Estimates, from a fitted model

Columns: ML-estimated dielectric constant; ML-estimated Debye temperature [K]
FeBa₂Ge₂O₇ 9.5 342
KAlSe₂ 7.9 191
Pr2NdTeSe2Br7 12.5 168
TlSbSe2O8 13.4 234
LaGaRbP₂HO₉ 8.7 405
AsO2F 7.3 318
LuBr₂ 7.9 152
ZrSrGe₃O₉ 9.9 430
Pb₀.₈Sn₀.₂O 20.1 177
Ba₂DyNb₀.₉₅Ta₀.₀₅Ce₀.₀₁₈O₆.₀₄ 40.7 428
Nb₄Mg₂Ba₃O₁₅ 36.3 431
Re₂CdO₆ 19.4 393
NdSe2H2CO6 [C2/m] 8.6 272
Y₀.₇₅Sc₀.₂₅F₃ 9.0 435
Ti₀.₂₅Ge₀.₁₅Hf₀.₁Pt₀.₂₅Si₀.₂₅O₂ 12.0 436
LiVH2O4 [Pna21] 6.6 421
Na₅H₇MgO₇ 6.7 421
RuVEuO₆ [Pnma] 16.2 384
Nb₃NdBa₃O₁₂ [R3̄] 39.9 384
Gd₂CdGe₃O₁₀ [P2₁/m] 11.4 375
MgMnSm₂O₆ 18.9 479
Pt₃Ba₂O₈ 9.8 274
Bi₂K₃Br₉ 13.1 132
Hg₂NbNaSO₇ 18.6 261
Bi₂As₃H₃S₉ 28.5 198
Ba₂Mg₀.₉₇Zn₀.₀₃WO₆ 18.4 420
NbEuSr₂O₆ 31.5 405
GdHSeO₅ [P2₁/c] 10.1 336
CuCr₂ZnO₈ 9.1 389
EuCu₃S₆H₆Cl₃ [P3̄m1] 8.1 232
Ti₂N₂O 43.3 628
Li0.05Ti0.02Ni0.9114Cu0.0186O 11.9 584